Surrogate-model predictions for possibly hypothetical materials (not calculations):

ML-r²SCAN+rVV10 with HSE06 band edges run on magnesium fluoride (110) grown on strontium fluoride (110) finished: VBO (MgF2 − SrF2) = -0.4 eV
ML-r²SCAN+rVV10 with HSE06 band edges run on lanthanum lutetium oxide (100) grown on lanthanum oxybromide (001) finished: VBO (LaLuO3 − LaOBr) = 1.0 eV
ML-r²SCAN+rVV10 with HSE06 band edges run on yttrium fluoride (111) grown on Sb2SO5(100) (Aem2) finished: VBO (YF3 − Sb2SO5) = -3.1 eV
ML-r²SCAN+rVV10 with HSE06 band edges run on AlGaN2(100) [wurtzite (11-20)] grown on copper indium sulfide (110) finished: VBO (AlGaN2 − CuInS2) = -1.3 eV
ML-r²SCAN+rVV10 with HSE06 band edges run on R-3m Th3N4(01-15) on R-3m RbHoS2(0001) (remark: 4f levels left out) finished: VBO (Th3N4 − RbHoS2) = -1.1 eV
ML-r²SCAN+rVV10 with HSE06 band edges run on zinc metagermanate (0001) grown on calcium tungstate (001) finished: VBO (ZnGeO3 − CaWO4) = 1.3 eV
ML-r²SCAN+rVV10 with HSE06 band edges run on cubic zirconia(110) grown on copper gallium sulfide (110), coincidence cell 2 finished: VBO (ZrO2 − CuGaS2) = -2.7 eV
ML-r²SCAN+rVV10 with HSE06 band edges run on indium arsenide (110) grown on indium monoselenide (0001) (P-6m2) finished: VBO (InAs − InSe) = 0.6 eV
ML-r²SCAN+rVV10 with HSE06 band edges run on calcium selenide (100) grown on orthorhombic strontium zirconate (001), coincidence cell 3 finished: VBO (CaSe − SrZrO3) = 2.3 eV
ML-r²SCAN+rVV10 with HSE06 band edges run on Rb2PtS2(001) grown on barium stannate (110) finished: VBO (Rb2PtS2 − BaSnO3) = 2.6 eV
ML-r²SCAN+rVV10 with HSE06 band edges run on P42/mnm ZnF2(100) on I-42d SiO2(101) finished: VBO (ZnF2 − SiO2) = -0.6 eV
ML-r²SCAN+rVV10 with HSE06 band edges run on BaAu2O4(110) grown on strontium titanate (100), coincidence cell 2 finished: VBO (BaAu2O4 − SrTiO3) = 0.4 eV